Approximate values from a learned model for possibly hypothetical materials (not simulated directly).

According to ML-r2SCAN meta-GGA, tetragonal NbCoLaCa (#129) has a B0 of 41.2 GPa. At the ML-r2SCAN+rVV10 level, a (111)-oriented surface of orthorhombic Ta2Te5 (#25) shows a work function Φ of 4.79 eV.